Ta4GaP [P4/mcc], neutral point defect V(Ta), Ta-rich regime by ML-r2SCAN => formation energy 2.4 eV
TiSe2 [P21/m], neutral point defect V(Se), Se-rich regime by ML-r2SCAN+rVV10 => formation energy 1.8 eV
Ti2O3 [C2/c], neutral point defect V(O), O-rich regime by ML-r2SCAN => formation energy 6.1 eV
BaPt3P2 [C2/m], neutral point defect V(Ba), Ba-rich regime by ML-r2SCAN+rVV10 => formation energy 3.9 eV
Sc4Hf3O12 [Cc], neutral point defect V(O), O-rich regime by ML-r2SCAN => formation energy 6.5 eV
Hg2ZnSe3 [Cc], neutral point defect V(Se), Se-rich regime by ML-r2SCAN+rVV10 => formation energy 1.6 eV
CaN [P-62m], neutral point defect V(Ca), Ca-rich regime by ML-r2SCAN+rVV10 => formation energy 4.3 eV
ZrTa2O7 [P21/c], neutral point defect V(O), O-rich regime by ML-r2SCAN => formation energy 6.1 eV
Ba3Pd3Zn2 [Cmcm], neutral point defect V(Zn), Zn-rich regime by ML-r2SCAN => formation energy 0.8 eV
BaCuTeF [P4/nmm], neutral point defect V(Cu), Cu-rich regime by ML-r2SCAN => formation energy -0.2 eV
Li12Ge2S5 [R-3m], neutral point defect V(Li), Li-rich regime by ML-r2SCAN+rVV10 => formation energy 1.2 eV
SrTe2 [I4/mmm], neutral Sr vacancy, Sr-rich by ML-r2SCAN => formation energy 5.0 eV